Predictions of a model fitted to DFT for materials that may not exist (not simulated directly)

With ML-r²SCAN, we obtain for RbV2SbO8 (P-3) a r2SCAN gap without SOC of 3.40 eV.

With ML-r²SCAN, we obtain for LiTePS4 (I4/mcm) a polaronic hole mass of 1.95 m0.

With ML-r2SCAN+rVV10 shifted to the HSE06 gap, we obtain for Y2SnBr2 (R-3m) a photon energy hν at the 10 per micron onset of direct absorption of 0.99 eV.

With ML-r²SCAN, we obtain for ErMo15C8 (P1) a Debye characteristic temperature of 556 K.

With ML-r2SCAN shifted to the HSE06 gap, we obtain for SrCr(AlO3)2 (P-1) a photon energy hν at the 10 per micron onset of direct absorption of 2.93 eV.

With ML-r2SCAN+rVV10, we obtain for PbBi4Ca7 (P-3m1) (at 300 K) a lattice thermal conductivity κ_L of 1.28 W/m·K.

Calculations on Au3SnF8 (C222) with ML-r²SCAN yield a V/N of 17.2 Å^3/atom.

Calculations on Mg4Ag4Hg3 (Immm) with ML-r²SCAN yield a net magnetic moment μ of 0.000 μ_B/atom.

Calculations on a film of rhombohedral KPrO2(0001) on rhombohedral BaSiF6(11-20) with ML-r2SCAN+rVV10 yield an interface dipole (ID) of -0.73 eV.

With ML-r2SCAN, of the electrons alone, at long wavelengths, we obtain for SrCu2SiTe4 (I-42m) a refraction index of 3.09.

With ML-r²SCAN, we obtain for HfCo(100) surface (P4/mmm) a directionally averaged tensile surface stress of 1.73 N/m.

With ML-r²SCAN, we obtain for niobium oxynitride (NbON) (C2/m) (at 300 K) an anharmonic phonon linewidth as a percentage of phonon frequency (weighted by heat capacity) of 2.18.

Calculations on BaZn19Ga15 (P-3m1) with ML-r²SCAN yield a density ρ of 6.77 g/cm³.

Calculations on Ca4Se3S (Pmn2_1) with ML-r2SCAN+rVV10 yield a vibrational free energy at 200 K of 6.1 meV per atom.

Calculations on Ni4Pt2Cu2Si (I4mm) with ML-r²SCAN yield an energy gain of the FM state over the most stable alternative spin configuration of 2 meV per magnetic atom.

Calculations on InCuBi2Te2Se2 (C2) with ML-GW (G₀W₀@r2SCAN) yield a predicted E_g^dir of 0.71 eV.

With ML-r²SCAN, we obtain for SrHf3O4F6 (Fm-3m) a combined IR intensity of all vibrational modes of 8035 km/mol.

With ML-r2SCAN+SOC, we obtain for RbAsBrF3 (P-1) a k-linear spin-splitting coefficient of the valence band of 0.0000 eV Å.

Calculations on RbYb(SO4)2 (P21/m) with ML-r2SCAN shifted to the HSE06 gap yield a direct-transition absorption coefficient α(589 nm) of 0.0 per μm.

Calculations on HfTiO4 (Cmmm) with ML-r2SCAN+U shifted to the HSE06 gap yield a RI at 589 nm of 2.31.

Calculations on BeCr2TiO6 (R3) (at 300 K) with ML-r2SCAN+U yield a median relaxation time of heat-carrying phonons of 17.6 ps.

Calculations on Cs2SiH2F4 (C2/m) with ML-r²SCAN yield an energy separation between the two lowest conduction bands of 0.41 eV.

With ML-r2SCAN+rVV10, we obtain for InOF (Pmmn) a vibrational free energy at 298 K of 23 meV per atom.

Calculations on CaNa9Al2 (I4_1/amd) with ML-r²SCAN yield an interband imaginary permittivity ε″ at 5 eV of 1.03.